Estimates for ideal, clean interfaces

Formula; Theory; Remark; Ideal work of separation [J m⁻²]
Nb2GaC(0001)/WTe2(001) stack; surrogate r²SCAN+rVV10; -; 1.88
BaMoO3(100)/ZnCl2(010) stack; surrogate r²SCAN+rVV10; this method failed a lab check: work of separation; 0.94
C2/m Hf2Te(001) on Pm-3m TiRu(111); surrogate r²SCAN+rVV10; -; 2.49
CoPt(001)/Sc2O3(100) stack; surrogate r²SCAN+rVV10; this method failed a lab check: work of separation; 1.4